According to ML-HSE06, rhombohedral ScSb3(PO4)6 in R3 has a high-frequency dielectric constant ε∞ of 2.69.
According to ML-r2SCAN, triclinic KLiS2O7 in P-1 has a high-frequency dielectric constant ε∞ (r2SCAN) of 2.24.
At the ML-r2SCAN level, monoclinic YMnFeO4 in P21/c shows a high-frequency dielectric constant ε∞ (r2SCAN) of 5.54.
According to ML-r2SCAN, Ge2MoO7 in P21/c has a high-frequency dielectric constant ε∞ (r2SCAN) of 3.95.
According to ML-r2SCAN, rhombohedral CsKP in R3 has a high-frequency dielectric constant ε∞ (r2SCAN) of 5.41.
According to ML-PBEsol+U, monoclinic BiAuOSe in P21 has a high-frequency dielectric constant ε∞ of 9.6.
At the ML-HSE06 level, ZnAlGaSe3S in P1 shows a high-frequency dielectric constant ε∞ of 5.69.
According to ML-r2SCAN, Rb3Pb2USe6 in C2/m has a high-frequency dielectric constant ε∞ (r2SCAN) of 6.48.